Task: estimate the ML-r2SCAN+rVV10 with HSE06 band edges result for Pnma InSbS3(001) on Fm-3m ThO2(111), fit 2.
Answer: valence band lineup (InSbS3 measured from ThO2) 0.85 eV

Q: What does ML-HSE06 with spin–orbit coupling give for MgS/Al0.3125Ga0.6875As on GaAs(001) (remark: this method failed a lab check)?
A: The valence band lineup (MgS measured from Al0.3125Ga0.6875As) is -2.34 eV.

Task: estimate the ML-r2SCAN result for the (10-10) surface of Mg10Ga3 (P63/m).
Answer: surface energy 0.70 J/m²

Task: estimate the ML model of a dielectric-dependent hybrid with spin–orbit coupling result for BaTiO3/BaTi0.75Hf0.25O3, coherently strained to (001)-oriented BaTiO3 (remark: this method failed a lab check).
Answer: valence band lineup (BaTiO3 measured from BaHf0.25Ti0.75O3) 0.31 eV

Task: estimate the ML-r2SCAN+rVV10 on a learned potential's paths result for sulfur diffusion via vacancies in mückeite (BiCuNiS3) (ion charge: -2, path: the easiest).
Answer: migration barrier 0.76 eV

Q: What does ML-r2SCAN give for H3O9P3Sc2 (P6_3/m, no. 176)?
A: The G is 12.8 GPa.

Q: What does ML-r2SCAN give for a CeHf2N4(132) slab (Cmcm, no. 63)?
A: The ΔE_ads(NH3) at the r²SCAN level is -1.10 eV.

Q: What does ML-r2SCAN+rVV10 give for C2H12N2O16S3Ta2 (P1)?
A: The effective hole mass is 16.7 m_0.

Q: What does an ML model of a learned potential give for amorphous Si0.47Ta0.36Al0.17O2.095?
A: The ρ is 4.00 g/cc.

Q: What does ML-r2SCAN+rVV10 give for C8H12Br2O4 (P21/c)?
A: The ΔHf is -0.36 eV atom⁻¹.

Task: estimate the ML-r2SCAN+rVV10 with HSE06 band edges result for a Pt(001) coating on YF3(001).
Answer: Schottky barrier to the conduction band 5.38 eV

Task: estimate the ML-r2SCAN+rVV10 result for monolayer Bi2Te3 on a Bi(01-12) electrode.
Answer: unrelaxed work of adhesion 0.35 J/m²